Surrogate-model predictions

Within surrogate HSE06, a complex of a Cd-for-Si substitution and an O self-interstitial in α-quartz silica [No. 154] is found to have an E_bind for (Cd_Si–O_i) (q = +2) formed from Cd_Si (q = +1) + O_i (q = +1) (positive = bound) of 1.74 eV.
Interstitial Ge diffusion in rutile tin dioxide [No. 136] (+2 charge state) was studied in ML-HSE06, where its migration barrier equals 1.05 eV.
Interstitial Sr diffusion in corundum alumina [No. 167] (+2 charge state) was studied in ML-r2SCAN, where its migration barrier equals 3.11 eV.
Interstitial Cl diffusion in monoclinic zirconia [No. 14] (+3 charge state) was studied in ML-predicted r2SCAN, where its migration barrier equals 2.08 eV.